Estimates for ideal, clean interfaces

crystal	method	remark	work of separation (WoS) [J/m^2]
tetragonal Y2BiO2(103) grown on rhombohedral KPrO2(10-14)	estimated r2SCAN+rVV10	this method failed a lab check: work of separation	0.72
tetragonal HfSiS(001) grown on orthorhombic SrSnO3(010)	estimated r2SCAN+rVV10	this method failed a lab check: work of separation	0.89
Pn-3m Cu2O(110) on Pm-3m CsAu(110)	estimated r2SCAN+rVV10	-	1.52
P6/mmm YbSi2(11-21) on Fd-3m LaPt2(111)	estimated r2SCAN+rVV10	-	2.81
D03-ordered Fe3Al(110) grown on B2 TbZn(110)	estimated r2SCAN+rVV10	-	3
hexagonal Zr5Al3C(10-10) grown on hexagonal NdGa2(10-11)	estimated r2SCAN+rVV10	-	2.51
tetragonal Mo5Si3(110) grown on body-centered cubic V(110)	estimated r2SCAN+rVV10	-	5.02
P42/mnm TaO2(100) on Pm-3n Nb3Pt(110)	estimated r2SCAN+rVV10	-	2.71
Fe2P-type Pd2Si(0001) grown on tetragonal CaO2(001)	estimated r2SCAN+rVV10	this method failed a lab check: work of separation	1.88
triclinic Ca2V2O7(100) grown on monoclinic ScTaO4(010)	estimated r2SCAN+rVV10	-	1.26
P-3m1 Ag2F(01-11) on Pnma IrGe(001)	estimated r2SCAN+rVV10	-	1.82
trigonal IrGe4(10-11) grown on tetragonal MoB(001)	estimated r2SCAN+rVV10	-	2.43
hexagonal MoN(10-11) grown on face-centered cubic Au(100)	estimated r2SCAN+rVV10	-	2.47
R3m InSe(0001) on Fm-3m K2PtCl6(111)	estimated r2SCAN+rVV10	-	0.24
orthorhombic TiSi(001) grown on hexagonal ZrB2(0001)	estimated r2SCAN+rVV10	-	3.74
cubic HfW2(110) grown on cubic antiperovskite K3OI(100)	estimated r2SCAN+rVV10	this method failed a lab check: work of separation	2.39